# Learned estimates of DFT results

ML-r2SCAN meta-GGA run on PtBa2SbO6 (Cm, monoclinic) finished: predicted Eg (direct) = 0.74 eV
ML-HSE06+D3 run on Ga2Mg3O3N2 (R3m, rhombohedral) finished: predicted Eg (direct) = 3.19 eV
ML-r2SCAN meta-GGA run on NbAgF6 (R-3, rhombohedral) finished: predicted Eg (direct) = 3.09 eV
ML-r2SCAN+U run on MgMn2(PO4)2 (P1) finished: predicted Eg (direct) = 3.84 eV
ML-DFT (PBEsol) run on La6Si2SnO15 (P-1, triclinic) finished: predicted Eg (direct) = 3.87 eV
ML-HSE06 hybrid DFT run on O10H16 (P-421c) finished: predicted Eg (direct) = 6.92 eV
ML-HSE06 hybrid DFT run on Sn3Fe2Ir4O12 (C2/c) finished: predicted Eg (direct) = 1.71 eV
ML-HSE06 hybrid DFT run on K5VO5 (C2) finished: predicted Eg (direct) = 3.47 eV
ML-HSE06 hybrid DFT run on SSe (Pbcn, orthorhombic) finished: predicted Eg (direct) = 2.14 eV
ML-HSE06 hybrid DFT run on NdCaSe2Cl (P6_3mc, hexagonal) (remark: 4f levels left out) finished: predicted Eg (direct) = 2.89 eV
ML-HSE06 hybrid DFT run on HfCaSe3 (R-3, rhombohedral) finished: predicted Eg (direct) = 2.72 eV
ML-r2SCAN meta-GGA run on Ga2CaS4 (Cccm, orthorhombic) finished: predicted Eg (direct) = 3.30 eV
ML-r2SCAN+rVV10 run on C13H13BrO4S (P-1, triclinic) finished: predicted Eg (direct) = 3.48 eV
ML-r2SCAN+U run on Np3Te3MoAsO16 (P-1) finished: predicted Eg (direct) = 1.64 eV
ML-HSE06 hybrid DFT run on Sm2Sr29O32 (I4/mmm, tetragonal) (remark: 4f levels left out) finished: predicted Eg (direct) = 4.60 eV
ML-r2SCAN+rVV10 run on Na2MgO2 (P21/c) finished: predicted Eg (direct) = 2.98 eV
ML-r2SCAN meta-GGA run on Ba2Ca3O5 (Pmmn) finished: predicted Eg (direct) = 2.85 eV
ML-BEEF-vdW run on Na2Zn4Ge3O11 (R3) finished: predicted Eg (direct) = 2.35 eV
ML-r2SCAN+rVV10 run on H8Pd4Br3Cl (P-62m) finished: predicted Eg (direct) = 0.71 eV
ML-r2SCAN+rVV10 run on C34H32Cl2O4 (P-1, triclinic) finished: predicted Eg (direct) = 2.13 eV
ML-HSE06 hybrid DFT run on NaKSeO4 (P3m1, trigonal) finished: predicted Eg (direct) = 5.82 eV
ML-HSE06 hybrid DFT run on CdMg5O6 (C2/m, monoclinic) finished: predicted Eg (direct) = 4.96 eV
ML-HSE06 hybrid DFT run on LaRbF4 (Imma, orthorhombic) finished: predicted Eg (direct) = 8.78 eV
ML-r2SCAN meta-GGA run on chlorapatite (Ca5P3O12Cl) (P6_3/m, hexagonal) finished: predicted Eg (direct) = 6.15 eV
ML-HSE06 hybrid DFT run on C5H6Cl2O2 (Ibam) finished: predicted Eg (direct) = 5.57 eV
ML-HSE06 hybrid DFT run on Li2Ge3PuS6 (C2/m, monoclinic) finished: predicted Eg (direct) = 1.01 eV
ML-r2SCAN+U run on Mo15NbCa8O32 (C2/m, monoclinic) finished: predicted Eg (direct) = 2.28 eV
ML-r2SCAN+rVV10 run on Sn2MgCs3Cl9 (P-3m1, trigonal) finished: predicted Eg (direct) = 2.80 eV
ML-HSE06 hybrid DFT run on BaZn2Se3 (Immm) finished: predicted Eg (direct) = 2.19 eV
ML-r2SCAN+rVV10 run on Na8BaK2P4 (P1, triclinic) finished: predicted Eg (direct) = 1.04 eV
ML-HSE06 hybrid DFT run on W2BiLiO8 (P2/c, monoclinic) finished: predicted Eg (direct) = 4.05 eV
ML-HSE06+D3 run on Cs6Se2Te (P31m, trigonal) finished: predicted Eg (direct) = 2.68 eV